Values estimated by a neural network for real and hypothetical materials:

amorphous As65Ta35 oxide was studied in ML-r2SCAN meta-GGA (remark: a learned potential made the glass), where its predicted gap with tail states equals 3.46 eV.
Within ML-r2SCAN+rVV10, C15H9Br3N2O4Se [P-1, No. 2] is found to have a mean electron mass of 7.1 m_e.
AlZn2FeNi2 [P4mm, No. 99] was studied in ML-r2SCAN meta-GGA, where its bulk modulus equals 143 GPa.
Within ML-HSE06 hybrid DFT, the Na2SiTe3 (101) surface [C2/m, No. 12] (from the bulk band edges) is found to have an ionization energy of 5.13 eV.
PdS2 [Pa-3, No. 205] was studied in ML-r2SCAN meta-GGA, where its energy of formation equals -0.26 eV/atom.
Within ML-HSE06 hybrid DFT, the point defect Eu_{Sr} in SrAl2Se4 [Fddd, No. 70] (remark: further charges may be stable) is found to have a transition level above valence band (+1/0) of 0.54 eV.
Within ML-r2SCAN meta-GGA, the (111) surface of La2InTe [P1] is found to have a work function of 3.10 eV.
Within ML-r2SCAN meta-GGA, the Ba6MgPd (311) surface [Amm2, No. 38] is found to have a work function of 2.39 eV.